Estimates for ideal, clean interfaces

1. tetragonal Y2BiO2(103) deposited on tetragonal MnPt(101): surrogate r2SCAN+rVV10 work of separation per unit area 1.78 J m⁻²